# Estimates from a network trained on simulations for known or invented materials (not calculations)

compound; symmetry; method; mh* [m0]
CsVP₂S₇; C2, no. 5; ML-r2SCAN+rVV10; 7.7
Sr21BiAs10P3; P-1; ML-r2SCAN+rVV10; 2.97
Ba2Cr2OSe2F2; Pm; ML-r²SCAN; 2.46
Li₃Y₃Te₂S₄; P2₁2₁2₁, no. 19; ML-r2SCAN+rVV10; 0.73
NdRuF₆; Immm, no. 71; ML-r2SCAN+U; 12.7
RbInAs2O7; P-1; ML-r²SCAN; 8.9
KPtPSe₄; I4/mcm, no. 140; ML-r2SCAN+rVV10; 1.47
OsSbS; Pbca; ML-r2SCAN+rVV10; 1.13
KLiO; P4/nmm, no. 129; ML-r²SCAN; 3.06
KTl₂Ga₃F₁₂; R-3m, no. 166; ML-r²SCAN; 12.4
CsLiMgH₄; I4/mmm, no. 139; ML-r²SCAN; 1.15
MgSrNI; R-3m, no. 166; ML-r2SCAN+rVV10; 3.9
S9H8F7NSi; P-1; ML-r2SCAN+rVV10; 8.0
C₂₂H₂₄CaN₆O₁₀; P-1, no. 2; ML-r2SCAN+rVV10; 14.0
BiTiF₇; P2₁, no. 4; ML-r²SCAN; 1.59
CaSi₃O₈; P2₁/m, no. 11; ML-r2SCAN+U; 5.7
C₇H₁₃Br₂N₃O₂; P2₁, no. 4; ML-r2SCAN+rVV10; 7.9
Bi₃Mg₂Nb₃O₁₄; R-3m, no. 166; ML-r²SCAN; 2.38
Cs₃NdCr₃O₁₂; C2/c, no. 15; ML-r²SCAN; 18.4
Ca₃Ga₂S₆; R3, no. 146; ML-r²SCAN; 1.64
Pb₃In₂Cl₈; C2/m, no. 12; ML-r2SCAN+rVV10; 1.73
Zn₂Cd₄Sn₃Se₁₂; F-43m, no. 216; ML-r2SCAN+rVV10; 0.95
CsLiAgCl₃; P2₁/m, no. 11; ML-r2SCAN+rVV10; 4.0
MgMnSi₂O₆; P1, no. 1; ML-r2SCAN+U; 18.5